Surrogate-model predictions

## quartz-type GeO2, first-neighbour pair formed by In on the Ge sublattice and substitutional Y on the Ge site
ML-HSE06 results
remark: shallow levels aren't counted
ε(0/-1) referenced to the valence band edge: 1.88 eV

## alpha-Al2O3, Mo on Al's site next to Zn on Al's site
ML-HSE06 results
binding energy of the complex formed via Mo_Al(-2) + Zn_Al(-1) → Mo_Al–Zn_Al(-3): -0.68 eV

## wurtzite AlN, 1NN complex of substitutional Ti on the Al site with Se substituting for N
estimated HSE06 results
binding energy in the neutral charge state: 1.77 eV

## Hf0.5Zr0.5O2 in hafnia's polar orthorhombic form, with Hf and Zr in alternate (001) planes, Fe atom occupying a Hf site beside As substituting for Hf
ML-HSE06 results
remark: shallow levels aren't counted
0/-1 ionization level above the VBM: 3.1 eV

## polar orthorhombic HfO2, Ta on Hf's site next to interstitial N
ML-estimated HSE06 results
remark: shallow levels aren't counted
-1/-2 thermodynamic level (from VBM): 5.17 eV

## ZrO2 in P21/c, +2 state of interstitial Se, monoclinic
surrogate r2SCAN results
activation energy for migration: 2.64 eV

## rutile TiO2, 1NN complex of one Fe atom in an interstitial position with interstitial C
ML-estimated HSE06 results
remark: shallow levels aren't counted
0/-1 thermodynamic level (from VBM): 3.23 eV

## monoclinic Ga2O3, interstitial C next to interstitial Ga
ML-estimated HSE06 results
charge-conserving binding energy for C_i(+1) + Ga_i(+3) → C_i–Ga_i(+4): -0.85 eV